Machine-learning estimates for materials that may not exist (not simulated directly)

At the ML-r2SCAN+rVV10 level, C₈H₄B₂S₆ (P2₁/c) shows an electron effective mass m* of 3.5 m0.

According to ML-r2SCAN+rVV10, Ta₁₀PH₂₁C₁₈O₆F₂ (Pmn2₁) has an electron effective mass m* of 1.89 m0.

At the ML-DFT-r2SCAN level, LiBOF2 (P21/c) shows an electron effective mass m* of 0.70 m0.

At the ML-r2SCAN+U level, Ag₂Ni₃Sb₅AsO₁₈ (P2/c) shows an electron effective mass m* of 0.34 m0.